Machine-learning estimates, not calculations

wurtzite AlN, Mg_Al-Fe_i pair | estimated HSE06 (remark: shallow levels aren't counted) | +1/0 thermodynamic level (from VBM): 1.83 eV
quartz (SiO2) [P3221], interstitial Li next to interstitial O | ML-estimated HSE06 (remark: shallow levels aren't counted) | transition level above valence band (0/-1): 3.18 eV
c-Si, Ge_Si-Pt_Si pair | estimated HSE06 (remark: shallow levels aren't counted) | +1/0 level, VBM-referenced: 0.34 eV
cubic Y2O3 [Ia-3], Al_Y-Ga_O complex | ML-estimated HSE06 (remark: shallow levels aren't counted) | location of ε(0/-1) above the valence band edge: 3.71 eV
quartz-type GeO2, F in place of one O atom next to Fe replacing a Ge atom | ML-estimated HSE06 (remark: shallow levels aren't counted) | ε(0/-2) above the valence band maximum: 5.14 eV
SiGe, ordered as zinc blende (the real alloy is random), complex of the C_i defect and P on the Ge sublattice at nearest-neighbour separation | ML-HSE06 (remark: shallow levels aren't counted) | E(0/-1) − E_VBM: 0.57 eV
rock-salt MgO, substitutional As on the Mg site as a nearest neighbour of In on the Mg sublattice | ML-estimated HSE06 (remark: shallow levels aren't counted) | transition level above valence band (+4/+3): 1.63 eV
baddeleyite-type HfO2, In in place of one Hf atom beside a B_Hf substitution | ML-estimated HSE06 (remark: shallow levels aren't counted) | +1/0 ionization level above the VBM: 0.63 eV
HfZrO4 [Pc], substitutional As on the Hf site and H at an interstitial site on neighbouring sites, an ordered alloy | surrogate HSE06 (remark: shallow levels aren't counted) | transition level above valence band (0/-1): 4.46 eV
cuprite Cu2O, one Mo atom in place of a host Cu atom immediately neighbouring Y on the Cu sublattice | estimated HSE06 (remark: shallow levels aren't counted) | ε(+2/+1) above the valence band maximum: 0.97 eV
4H-SiC [P63mc], Pd substituting for Si in the first coordination shell of one Cu atom in an interstitial position | estimated HSE06 (remark: shallow levels aren't counted) | ε(0/-1) above the valence band maximum: 1.77 eV
wurtzite GaN [P63mc], F on N's site next to interstitial Mn | ML-estimated HSE06 (remark: shallow levels aren't counted) | position of the +2/+1 level above the VBM: 2.24 eV